# Approximate values from a learned model for known or invented materials (not calculations)

RuSbO₃ (space group C2/c, monoclinic) by ML-r2SCAN+U (remark: without LO-TO splitting) => ω$_{max}$(Γ) 704 cm⁻¹
Sn$_2$SrO$_3$ (space group No. 62) by ML-r²SCAN => hole effective mass m$_p$* 1.07 m₀